Values estimated by a neural network (not calculations)

With ML-r²SCAN+rVV10 with HSE06 band edges, we obtain for a Ba3P4(110)/AlInP2(001) [zincblende (100)] stack a valence band offset Ev(Ba3P4) − Ev(AlInP2) of 0.31 eV.
With ML-DFT-r2SCAN, we obtain for the (10-13) surface of YTc2 [P63/mmc] a surface energy σ of 2.04 J m⁻².